Calculated results with some random noise added

Q: What does approximate HSE06 give for the Li_Al-H_i associate in wurtzite AlN (P6_3mc, No. 186)?
A: The acceptor ionization energy (0/−1) is 0.6 eV.